Machine-learning estimates, not calculations

| Formula | Symmetry | Case | Functional | Result |
|---|---|---|---|---|
| Hf0.5Zr0.5O2 in hafnia's polar orthorhombic form, with Hf and Zr in alternate (001) planes | - | nitrogen atom occupying an oxygen site next to substitutional sodium on the hafnium sublattice | ML-HSE06 | complex binding energy with E_F at mid-gap -0.8 eV |
| wurtzite GaN | - | nearest-neighbor pair of an extra, interstitial N atom and a Li_i interstitial | surrogate HSE06 | pair binding energy at total charge 0 1.4 eV |
| β-Ga2O3 | - | nearest-neighbor pair of interstitial O and a Ni atom at an interstitial site | ML-predicted HSE06 | reaction energy gain for Ni_i(0) + O_i(0) → Ni_i–O_i(0) 1.7 eV |
| 4H-SiC | P63mc | C on Si's site next to Zn on Si's site | ML-estimated HSE06 | binding energy in the neutral charge state 0.36 eV |
| zinc-blende SiGe | F-43m | N interstitial and Br on the Ge sublattice on neighbouring sites, an ordered alloy | ML-estimated HSE06 | binding energy (attraction positive) for Br_Ge(+2) + N_i(0) → Br_Ge–N_i(+2) 1.6 eV |
| monoclinic HfO2 | P21/c | beryllium replacing a hafnium atom paired with a F_i interstitial | ML-estimated HSE06 | binding energy (positive if they attract) (Be_Hf(-2) + F_i(-1) → Be_Hf–F_i(-3)) 0.06 eV |
| diamond cubic Si | - | vacancy of Si next to interstitial N | ML-predicted HSE06 | energy gain upon v_Si(0) + N_i(+1) → v_Si–N_i(+1) 2.62 eV |
| θ-Al2O3 | - | In on Al's site next to Sr on Al's site | ML-HSE06 | binding energy (positive if they attract) (In_Al(0) + Sr_Al(+2) → In_Al–Sr_Al(+2)) -0.02 eV |